Predictions of a model fitted to DFT for known or invented materials:

[ML-r2SCAN] Sr2Au3 (space group Cmcm, No. 63): formation energy = -0.80 eV/atom